Estimated by a model fitted to DFT

{"compound": "ThOS(001) with a Pt2Si3(0001) overlayer", "method": "ML-predicted r²SCAN+rVV10", "remark": "this method failed a lab check: work of separation", "work of interfacial separation [J m-2]": 1.1}
{"compound": "LaZn(110) with a Mo3Ge(100) overlayer", "method": "ML-predicted r²SCAN+rVV10", "work of interfacial separation [J m-2]": 3.05}
{"compound": "Ti3AlC(100) with an YPt3(110) overlayer", "method": "ML-predicted r²SCAN+rVV10", "work of interfacial separation [J m-2]": 5.09}
{"compound": "KCl(100) with a V3B4(112) overlayer", "method": "ML-predicted r²SCAN+rVV10", "remark": "this method failed a lab check: work of separation", "work of interfacial separation [J m-2]": 0.52}
{"compound": "V3S(100) with an AuSn(10-11) overlayer", "method": "ML-predicted r²SCAN+rVV10", "work of interfacial separation [J m-2]": 2.47}
{"compound": "Pm-3m TbZn(110) on I4/mmm WSi2(101)", "method": "ML-predicted r²SCAN+rVV10", "work of interfacial separation [J m-2]": 3.12}
{"compound": "ZnSnF6(11-20) with a NbAs(001) overlayer", "method": "ML-predicted r²SCAN+rVV10", "remark": "this method failed a lab check: work of separation", "work of interfacial separation [J m-2]": 1.94}
{"compound": "Pbcn Mo2C(101) on R-3m TlErS2(0001)", "method": "ML-predicted r²SCAN+rVV10", "remark": "this method failed a lab check: work of separation", "work of interfacial separation [J m-2]": 1.36}
{"compound": "CoGa(110) with a Ni2Si(100) overlayer", "method": "ML-predicted r²SCAN+rVV10", "work of interfacial separation [J m-2]": 3.38}
{"compound": "Li3Sb(100) with an YF3(010) overlayer", "method": "ML-predicted r²SCAN+rVV10", "work of interfacial separation [J m-2]": 0.56}
{"compound": "rhombohedral InSe(0001) with a Pt3Te4(0001) overlayer", "method": "ML-predicted r²SCAN+rVV10", "remark": "this method failed a lab check: work of separation", "work of interfacial separation [J m-2]": 0.35}
{"compound": "HfS3(001) with a CaWO4(001) overlayer", "method": "ML-predicted r²SCAN+rVV10", "work of interfacial separation [J m-2]": 0.26}
{"compound": "AcOCl(001) with a ScAs(100) overlayer", "method": "ML-predicted r²SCAN+rVV10", "remark": "this method failed a lab check: work of separation", "work of interfacial separation [J m-2]": 0.29}
{"compound": "tetragonal ZrO2(001) with a Co2MnAl(100) overlayer", "method": "ML-predicted r²SCAN+rVV10", "remark": "this method failed a lab check: work of separation", "work of interfacial separation [J m-2]": 1.97}
{"compound": "AlB2-type YSi2(11-20) with a MoC(10-10) overlayer", "method": "ML-predicted r²SCAN+rVV10", "work of interfacial separation [J m-2]": 2.78}
{"compound": "Ba2TiSi2O8(100) with a Ca3VN3(010) overlayer", "method": "ML-predicted r²SCAN+rVV10", "work of interfacial separation [J m-2]": 1.28}